Within ML-DFT (r2SCAN), Mn5Co2OsRh2 (space group P4/mmm) is found to have a Young's modulus of 254 GPa.
Ca3As2 (calcium arsenide) (space group P4_2/nmc) was studied in ML-r2SCAN+rVV10, where its Young's modulus equals 56 GPa.
HfIn2GeTe3Se3 (space group R3) was studied in ML-r2SCAN+rVV10, where its Young's modulus equals 42.1 GPa.
Within ML-DFT (r2SCAN), Ag4Cd4Sb3AlS6Se6 (space group P2) is found to have a Young's modulus of 36.5 GPa.